Machine-learning estimates, not calculations

| Compound | Method | Remark | Work of separation [J/m²] |
|---|---|---|---|
| YF3 (001)–Li (110) interface | ML-r²SCAN+rVV10 | this method failed a lab check: a work of adhesion's change between two substrates | 1.18 |